ML-r²SCAN+rVV10 with HSE06 band edges predicts that interstitial S in SrCu2SiS4 [I222] (in the growth that favours it most) (remark: further charges may be stable) has a defect formation energy E^f for a mid-gap Fermi level of 1.00 eV.
an ML model of the study of a defect (r²SCAN, against HSE06's band edges) predicts that Mg_i in ordered Sc0.125Al0.875N [#8] (remark: further charges may be stable) has a defect formation enthalpy at mid-gap EF under the growth conditions most favourable to the defect of 2.45 eV.
ML-r²SCAN with HSE06 band edges gives Pb_Tl in TlBiO2 [#15] (growth conditions most conducive to defect formation) (remark: further charges may be stable) a defect formation energy E^f for a mid-gap Fermi level of -0.05 eV.
ML-r²SCAN with HSE06 band edges gives La on Ba's site in Ba4Ti3O10 [Fmm2] (in the growth that favours it most) (remark: further charges may be stable) a defect formation energy E^f for a mid-gap Fermi level of -1.74 eV.
ML-r²SCAN with HSE06 band edges gives H_i in BaSi6N8 [#44] (growth conditions most conducive to defect formation) (remark: further charges may be stable) a defect formation energy E^f for a mid-gap Fermi level of 1.28 eV.
ML-r²SCAN with HSE06 band edges gives Zn_Si in AgGaSiS4 [#82] (growth conditions most conducive to defect formation) (remark: further charges may be stable) a defect formation energy E^f for a mid-gap Fermi level of 0.92 eV.
an ML model of the study of a defect (r²SCAN, against HSE06's band edges, with one trapped carrier's self-interaction removed) gives Li_Sr in Sr2PtTiO6 [#14] (remark: further charges may be stable) a defect formation enthalpy at mid-gap EF under the growth conditions most favourable to the defect of 1.21 eV.
ML-r²SCAN with HSE06 band edges predicts that B vacancy in B2Si2O7 [P21/c] (in the growth that favours it most) (remark: further charges may be stable) has a defect formation energy E^f for a mid-gap Fermi level of 2.20 eV.
an ML model of the study of a defect (r²SCAN, against HSE06's band edges) gives V on Si's site in CaSiP2 [P41212] (remark: further charges may be stable) a defect formation enthalpy at mid-gap EF under the growth conditions most favourable to the defect of 1.53 eV.
ML-r²SCAN with HSE06 band edges gives Au_i in Ca2AuO2Cl [#166] (growth conditions most conducive to defect formation) (remark: further charges may be stable) a defect formation energy E^f for a mid-gap Fermi level of 2.43 eV.
ML-r²SCAN with HSE06 band edges predicts that F_O in Zn2TiO4 [#95] (growth conditions most conducive to defect formation) (remark: further charges may be stable) has a defect formation energy E^f for a mid-gap Fermi level of -0.82 eV.
an ML model of the study of a defect (r²SCAN, against HSE06's band edges) gives H_i in Ta2O5 [#12] (remark: further charges may be stable) a defect formation enthalpy at mid-gap EF under the growth conditions most favourable to the defect of -0.09 eV.
ML-r²SCAN+rVV10 with HSE06 band edges gives V_Sn in SnTe [#62] (growth conditions most conducive to defect formation) (remark: further charges may be stable) a defect formation energy E^f for a mid-gap Fermi level of 0.36 eV.
ML-r²SCAN+rVV10 with HSE06 band edges gives Si on Ga's site in K6Na3GaSb4 [P63/mmc] (in the growth that favours it most) (remark: further charges may be stable) a defect formation energy E^f for a mid-gap Fermi level of 0.29 eV.
an ML model of the study of a defect (r²SCAN+rVV10, against HSE06's band edges) predicts that B_i in ZnGaSnAs3 [#8] (remark: further charges may be stable) has a defect formation enthalpy at mid-gap EF under the growth conditions most favourable to the defect of 3.79 eV.
ML-r²SCAN with HSE06 band edges predicts that Sb_Se in Cu2HgGeSeS3 [#8] (growth conditions most conducive to defect formation) (remark: further charges may be stable) has a defect formation energy E^f for a mid-gap Fermi level of 1.24 eV.
ML-r²SCAN+rVV10 with HSE06 band edges gives F on Te's site in KPuTeS3 [P4/nbm] (in the growth that favours it most) (remark: further charges may be stable) a defect formation energy E^f for a mid-gap Fermi level of 1.01 eV.
an ML model of the study of a defect (r²SCAN, against HSE06's band edges) gives Cl_Se in Zn4MnSe5 [#82] (remark: further charges may be stable) a defect formation enthalpy at mid-gap EF under the growth conditions most favourable to the defect of 0.42 eV.
ML-r²SCAN with HSE06 band edges predicts that Al on Si's site in BaSi4O9 [P-6c2] (in the growth that favours it most) (remark: further charges may be stable) has a defect formation energy E^f for a mid-gap Fermi level of -0.17 eV.
ML-r²SCAN with HSE06 band edges gives Si vacancy in CdSiSbP [I212121] (in the growth that favours it most) (remark: further charges may be stable) a defect formation energy E^f for a mid-gap Fermi level of 1.60 eV.
ML-r²SCAN with HSE06 band edges gives Co_Cu in CuGaS2 [#122] (growth conditions most conducive to defect formation) (remark: further charges may be stable) a defect formation energy E^f for a mid-gap Fermi level of 0.28 eV.
ML-r²SCAN with HSE06 band edges predicts that Cl_O in cuprite Cu2O (growth conditions most conducive to defect formation) (remark: further charges may be stable) has a defect formation energy E^f for a mid-gap Fermi level of 1.81 eV.
an ML model of the study of a defect (r²SCAN, against HSE06's band edges, with one trapped carrier's self-interaction removed) gives Sc_i in ScTaO4 [#60] (remark: further charges may be stable) a defect formation enthalpy at mid-gap EF under the growth conditions most favourable to the defect of -1.29 eV.
ML-r²SCAN with HSE06 band edges gives Al_Ge in Cu2ZnGeS4 [#31] (growth conditions most conducive to defect formation) (remark: further charges may be stable) a defect formation energy E^f for a mid-gap Fermi level of 0.12 eV.
ML-r²SCAN with HSE06 band edges predicts that V_Ta in sulvanite-type Cu3TaTe4 (growth conditions most conducive to defect formation) (remark: further charges may be stable) has a defect formation energy E^f for a mid-gap Fermi level of 1.52 eV.
ML-r²SCAN with HSE06 band edges predicts that Al_Zn in AgZn2InS4 [#121] (growth conditions most conducive to defect formation) (remark: further charges may be stable) has a defect formation energy E^f for a mid-gap Fermi level of 0.07 eV.
ML-r²SCAN with HSE06 band edges predicts that Br_O in FrRbSeO3 [#164] (growth conditions most conducive to defect formation) (remark: further charges may be stable) has a defect formation energy E^f for a mid-gap Fermi level of 2.13 eV.
ML-r²SCAN with HSE06 band edges gives iridium at the bismuth position in Bi25GaO39 [P1] (in the growth limit that most favours this defect) (remark: further charges may be stable) a defect formation energy E^f for a mid-gap Fermi level of 1.82 eV.
ML-r²SCAN with HSE06 band edges gives Cr_Cu in BaCuSF [#129] (growth conditions most conducive to defect formation) (remark: further charges may be stable) a defect formation energy E^f for a mid-gap Fermi level of 1.80 eV.
ML-r²SCAN with HSE06 band edges gives Al_Mg in orthoenstatite-type MgGeO3 (growth conditions most conducive to defect formation) (remark: further charges may be stable) a defect formation energy E^f for a mid-gap Fermi level of -0.56 eV.
ML-r²SCAN with HSE06 band edges predicts that C_P in alpha-CdP2 (growth conditions most conducive to defect formation) (remark: further charges may be stable) has a defect formation energy E^f for a mid-gap Fermi level of 2.13 eV.
ML-r²SCAN+rVV10 with HSE06 band edges predicts that Ta_W in Sb6WO12 [#148] (growth conditions most conducive to defect formation) (remark: further charges may be stable) has a defect formation energy E^f for a mid-gap Fermi level of 0.20 eV.